Source of all values: a machine-learned model estimating the named method's output, not calculations or measurements. Some random noise has been added.

The binding energy (cost of moving the two defects far apart, all species neutral) obtained with ML-estimated HSE06 for substitutional vanadium on the Ga site immediately neighbouring an extra O atom between lattice sites in zinc-blende GaAs is 2.1 eV.
The binding energy (cost of moving the two defects far apart, all species neutral) obtained with ML-estimated HSE06 for WS2 (P63/mmc) with interstitial F sitting right next to one Y atom in place of a host W atom is about 0.57 eV.
For a vacancy on the Mo sublattice in the first coordination shell of an added Na atom on top of the layer in monolayer MoSe2, ML-estimated HSE06 gives the neutral complex binding energy as about 2.1 eV.
In the ML-estimated HSE06 description of Ta on the In sublattice and an interstitial Fe atom in adjacent positions in the InGaAs2 (P-4m2) lattice, the association energy (energy released on pairing, with all species neutral) is 1.2 eV.
The pair dissociation energy (energy needed to split the neutral pair into isolated neutral defects) that ML-estimated HSE06 assigns to the nearest-neighbour pair of the F-on-P substitution and the Zr_i defect in zinc-blende GaP is 1.7 eV.
Within ML-estimated HSE06, the pairing energy (isolated neutral defects minus neutral pair, positive if bound) for a pair of adjacent defects in β-Ga2O3 comprising substitutional Y on the Ga site and Mg at a site normally held by Ga comes to 0.83 eV.
Density functional theory with ML-estimated HSE06 puts the pairing energy (isolated neutral defects minus neutral pair, positive if bound) for the H-on-O substitution and substitutional Cl on the O site on neighbouring sites in anatase TiO2 at about 1.4 eV.
For a pair of adjacent defects in Al2O3 (C2/m) comprising a single Ru atom replacing Al and a single N atom replacing O, we find the ML-estimated HSE06 complex binding energy (sum of the two neutral formation energies minus that of the neutral pair) to be 1.8 eV.
At the ML-estimated HSE06 level, the association energy (energy released on pairing, with all species neutral) for an interstitial Zn atom with As substituting for O as its nearest neighbour in α-Al2O3 is 4.63 eV.
ML-estimated HSE06 predicts the neutral binding energy (referenced to the two isolated neutral defects, positive if pairing is favoured) for a pair of adjacent defects in BAs comprising interstitial Cu and S occupying one As site to be 0.8 eV.
